Estimated by a model fitted to DFT

Compound & Method & Remark & Work of separation [J m⁻²] \\
\hline
film of Th$_3$Sb$_4$ (110) on Si$_3$Ge (112) [diamond structure (110)] & estimated r2SCAN+rVV10 & - & 1.73 \\
film of Bi$_2$Sn$_2$O$_7$ (110) on cubic CdS (110) & estimated r2SCAN+rVV10 & - & 0.46 \\
film of MgPd (110) on Pd$_4$Se (001) & estimated r2SCAN+rVV10 & - & 3.06 \\
P4/nmm ZrSiSe(001) on P6/mmm NbB2(11-20) & estimated r2SCAN+rVV10 & - & 0.76 \\
cubic LaNi2(100)/orthorhombic Ag2BaSnSe4(001) interface & estimated r2SCAN+rVV10 & this method failed a lab check: work of separation & 2.26 \\
Pmmn Ag3Sn(001) on R-3m NaInSe2(10-14) & estimated r2SCAN+rVV10 & this method failed a lab check: work of separation & 0.52 \\
film of TiB (001) on VB$_2$ (10$\bar{1}$2) & estimated r2SCAN+rVV10 & - & 6.52 \\
Pm-3m NdZn(110) on P4mm PbTiO3(210) & estimated r2SCAN+rVV10 & this method failed a lab check: work of separation & 2.2 \\
film of MgAu (111) on AlAs (110) & estimated r2SCAN+rVV10 & this method failed a lab check: work of separation & 1.22 \\
film of V$_3$Sb (111) on cubic ZrO$_2$ (111) & estimated r2SCAN+rVV10 & this method failed a lab check: work of separation & 2.08 \\
Im-3m Fe(100) on Pnnm OsP2(010) & estimated r2SCAN+rVV10 & this method failed a lab check: work of separation & 3.71 \\
Pnma PtSi(101) on Pnma GdScO3(001) & estimated r2SCAN+rVV10 & this method failed a lab check: work of separation & 1.6 \\